crystal & symmetry & case & method & remark & result \\
\hline
amorphous Zr0.6Hf0.4S1.71N0.19 on 4H-SiC & - & - & ML-r²SCAN with hybrid band edges & a learned potential made the glass; this method failed a lab check & electron barrier 0.06 eV \\
film of rock-salt KF (100) on half-Heusler ZrCoBi (100) & - & - & ML-r²SCAN+rVV10 & this method failed a lab check & work of separation 0.62 J/m² \\
monoclinic ordered GeSe$_{0.5}$S$_{0.5}$ & No. 11 & - & ML-r²SCAN+rVV10 & - & mean lattice thermal conductivity with one isotope of each element at 300 K by the Boltzmann equation in r2SCAN 4.3 W/(m K) \\
amorphous Ge51As17S13O19 & - & - & ML-r²SCAN+rVV10 & a learned potential made the glass & formation energy -0.34 eV/atom \\
monoclinic TaBe$_{2}$C$_{2}$ & No. 12 & (100)-oriented surface & ML-r²SCAN & - & work function 3.87 eV \\
monoclinic Sr$_{2}$LaTaO$_{6}$ & No. 14 & - & ML-r²SCAN & - & mean electron mass 0.93 electron masses \\
GaAlP2 & I-42d & Si on Ga's site, in the growth that favours it most & ML-r²SCAN with HSE06 band edges & further charges may be stable & formation energy with Fermi level in mid gap 0.01 eV \\
tetragonal ZrVPt$_{6}$ & No. 123 & - & ML-r²SCAN & - & plasma frequency 3.14 eV \\